Surrogate-model predictions

| Compound | Theory | Remark | W_sep [J/m2] |
|---|---|---|---|
| Mg (0001)/WC-terminated W2C (110) stack | ML-estimated r²SCAN+rVV10 | this method has passed no lab check, and failed one on pairs that react | 2.83 |
| Co3O4 (111) with a SrTl (111) overlayer | ML-estimated r²SCAN+rVV10 | this method failed a lab check: work of separation | 2.99 |